Task: estimate the ML-r²SCAN, quasi-harmonic to first order result for CoNi₂Pt₆ (No. 2).
Answer: direction-averaged linear expansion coefficient αL(300 K) computed with the r2SCAN functional 10.3 ppm/K

Task: estimate the ML-r²SCAN, quasi-harmonic to first order result for CuAs₂O₆ (No. 14).
Answer: direction-averaged linear expansion coefficient αL(300 K) computed with the r2SCAN functional 7.6 ppm/K

Q: What does ML-r²SCAN, quasi-harmonic to first order give for RhCo4Al (C2/m)?
A: The direction-averaged linear expansion coefficient αL(300 K) computed with the r2SCAN functional is 9.8 ppm/K.

Task: estimate the ML-r²SCAN, quasi-harmonic to first order result for Cr₂Si (No. 164).
Answer: direction-averaged linear expansion coefficient αL(300 K) computed with the r2SCAN functional 11.5 ppm/K

Q: What does ML-r²SCAN, quasi-harmonic to first order give for LaV₂B₆ (No. 71)?
A: The direction-averaged linear expansion coefficient αL(300 K) computed with the r2SCAN functional is 6.1 ppm/K.

Task: estimate the ML-r²SCAN result for Tl₂In₁₄Ga₆Si₃Te₁₆Se₁₁ (No. 1).
Answer: mean linear CTE at 300 K 9.8 ppm/K

Task: estimate the ML-r²SCAN result for C13H10BrNO (P21).
Answer: mean linear CTE at 300 K 21.5 ppm/K

Q: What does ML-r²SCAN, quasi-harmonic to first order give for ZnTiNb2O8 (P-4m2)?
A: The direction-averaged linear expansion coefficient αL(300 K) computed with the r2SCAN functional is 6.5 ppm/K.

Task: estimate the ML-r²SCAN result for V2GeSi3 (Pmmn).
Answer: mean linear CTE at 300 K 8.6 ppm/K

Q: What does ML-r²SCAN+rVV10, quasi-harmonic to first order give for Co4Ge3As (I4mm)?
A: The direction-averaged linear expansion coefficient αL(300 K) computed with the r2SCAN functional is 11.0 ppm/K.

Task: estimate the ML-r²SCAN, quasi-harmonic to first order result for Zr₂Ge₂O₇ (No. 12).
Answer: direction-averaged linear expansion coefficient αL(300 K) computed with the r2SCAN functional 1.9 ppm/K

Q: What does ML-r²SCAN, quasi-harmonic to first order give for BaLaZn₃B₃O₁₀ (No. 23)?
A: The direction-averaged linear expansion coefficient αL(300 K) computed with the r2SCAN functional is 6.7 ppm/K.

Task: estimate the ML-r²SCAN, quasi-harmonic to first order result for WMn₃ (No. 139).
Answer: direction-averaged linear expansion coefficient αL(300 K) computed with the r2SCAN functional 10.1 ppm/K

Task: estimate the ML-r²SCAN result for Ba2CaSeO2 (P21/c).
Answer: mean linear CTE at 300 K 13.5 ppm/K

Q: What does ML-r²SCAN give for Zr₂Si₃ (No. 51)?
A: The mean linear CTE at 300 K is 8.4 ppm/K.

Q: What does ML-r²SCAN, quasi-harmonic to first order give for Ca₄SiNi₂B₉MoRu₈ (No. 99)?
A: The direction-averaged linear expansion coefficient αL(300 K) computed with the r2SCAN functional is 7.4 ppm/K.

Task: estimate the ML-r²SCAN+rVV10, quasi-harmonic to first order result for RbTl₂Na₉Bi₄ (No. 123).
Answer: direction-averaged linear expansion coefficient αL(300 K) computed with the r2SCAN functional 35.7 ppm/K

Q: What does ML-r²SCAN give for Zr₃V₃Se₈ (No. 176)?
A: The mean linear CTE at 300 K is 11.8 ppm/K.

Q: What does ML-r²SCAN, quasi-harmonic to first order give for HfMn₃B₈ (No. 191)?
A: The direction-averaged linear expansion coefficient αL(300 K) computed with the r2SCAN functional is 6.5 ppm/K.

Q: What does ML-r²SCAN give for MgGa₂C₂ (No. 174)?
A: The mean linear CTE at 300 K is 9.1 ppm/K.

Task: estimate the ML-r²SCAN, quasi-harmonic to first order result for Sr₄Ta₂Ni₂₃B₆ (No. 223).
Answer: direction-averaged linear expansion coefficient αL(300 K) computed with the r2SCAN functional 10.7 ppm/K

Q: What does ML-r²SCAN, quasi-harmonic to first order give for Na₂BiSbSe₄ (No. 2)?
A: The direction-averaged linear expansion coefficient αL(300 K) computed with the r2SCAN functional is 24.2 ppm/K.

Q: What does ML-r²SCAN give for Zr₅Y₃C (No. 193)?
A: The mean linear CTE at 300 K is 7.6 ppm/K.

Task: estimate the ML-r²SCAN, quasi-harmonic to first order result for La₁₁In₉Pt₄ (No. 65).
Answer: direction-averaged linear expansion coefficient αL(300 K) computed with the r2SCAN functional 12.7 ppm/K

Q: What does ML-r²SCAN give for Co₇YP₁₆ (No. 225)?
A: The mean linear CTE at 300 K is 7.9 ppm/K.

Task: estimate the ML-r²SCAN result for kilchoanite (Ca₃Si₂O₇).
Answer: mean linear CTE at 300 K 8.9 ppm/K

Task: estimate the ML-r²SCAN, quasi-harmonic to first order result for S₃Ir₄Zn (No. 123).
Answer: direction-averaged linear expansion coefficient αL(300 K) computed with the r2SCAN functional 8.3 ppm/K

Task: estimate the ML-r²SCAN result for Y₄ZnN₃ (No. 194).
Answer: mean linear CTE at 300 K 9.6 ppm/K

Task: estimate the ML-r²SCAN, quasi-harmonic to first order result for MgAlCu5Ge10 (Pc).
Answer: direction-averaged linear expansion coefficient αL(300 K) computed with the r2SCAN functional 13.2 ppm/K

Q: What does ML-r²SCAN, quasi-harmonic to first order give for Al₃CsO₄ (No. 194)?
A: The direction-averaged linear expansion coefficient αL(300 K) computed with the r2SCAN functional is 8.3 ppm/K.

Task: estimate the ML-r²SCAN result for Ca₂ZnAsP (No. 36).
Answer: mean linear CTE at 300 K 14.2 ppm/K

Task: estimate the ML-r²SCAN result for Ti₈CP₇ (No. 121).
Answer: mean linear CTE at 300 K 8.1 ppm/K